Surrogate-model predictions for possibly hypothetical materials (not calculations).

crystal	method	remark	static relative permittivity ε<sub>r</sub>
amorphous Bi46B28Al26 oxynitride with 24% N	ML-r²SCAN	a learned potential made the glass	16.4
non-crystalline Hf<sub>0.54</sub>La<sub>0.31</sub>Zr<sub>0.15</sub>O<sub>1.845</sub>	ML-r²SCAN	a learned potential made the glass	21.8
amorphous B54Na30Fe8Sn8 oxide	ML-r²SCAN	a learned potential made the glass	6.38
non-crystalline W<sub>0.89</sub>Bi<sub>0.11</sub>O<sub>2.835</sub>	ML-r²SCAN	a learned potential made the glass	12.9
non-crystalline SiYO<sub>x</sub>N<sub>y</sub> (Si:Y = 87:13, O:N = 93:7)	ML-r²SCAN	a learned potential made the glass	5.55
non-crystalline Ga<sub>0.32</sub>Te<sub>0.29</sub>S<sub>0.39</sub>	ML-r²SCAN	a learned potential made the glass	15.2
non-crystalline Hf<sub>0.77</sub>La<sub>0.16</sub>Si<sub>0.07</sub>O<sub>1.92</sub>	ML-r²SCAN	a learned potential made the glass	18.9
non-crystalline Ge<sub>0.17</sub>As<sub>0.23</sub>Te<sub>0.04</sub>Se<sub>0.56</sub>	ML-r²SCAN	a learned potential made the glass	10.0